monoclinic CsK4GeO4(NH2) (space group C2) / ML-r2SCAN / ε∞ (r2SCAN) 2.69
orthorhombic ZnSiO3 (space group Pnma), (001) facet / ML-r2SCAN / VBM depth below vacuum 6.97 eV
rhombohedral Sc3AlN4 (space group R-3m) / ML-r2SCAN / B0 221 GPa
amorphous SiO2/HfO2 stack with an oxide layer whose cations are 75% titanium and 25% carbon / ML-r2SCAN (remark: a learned potential made the glass; this method failed a lab check; the HfO2 is largely crystalline) / change in threshold voltage -0.165 V
trigonal Y3Sr2Sb (space group P-3m1) / ML-r2SCAN+rVV10 / plasma frequency ωp 1.72 eV
orthorhombic PtCdAs2P4 (space group Pnnn) / ML-r2SCAN / formation enthalpy -0.24 eV per atom
triclinic GeO2 (space group P1), (3-11) facet, from the bulk band edges / ML-r2SCAN / VBM depth below vacuum 9.49 eV
MgB2 on top of diamond(110) / ML-r2SCAN / interfacial energy 3.98 J m⁻²